Surrogate-model predictions

| formula | functional | remark | ideal work of separation [J/m^2] |
|---|---|---|---|
| Cmcm Zr3AlN(021)/Pm-3m CsPbBr3(100) interface | estimated r²SCAN+rVV10 | this method failed a lab check: work of separation | 1.8 |
| I4/mcm Zr2Si(001)/P4/mmm CoPt(001) interface | estimated r²SCAN+rVV10 | - | 4.43 |
| P63/mmc PdTe(10-10) on P63mc CdS(11-20) | estimated r²SCAN+rVV10 | this method failed a lab check: work of separation | 0.3 |
| film of Li(110) on YSi(010) (CrB structure) | estimated r²SCAN+rVV10 | this method has passed no lab check, and failed one on pairs that react | 1.24 |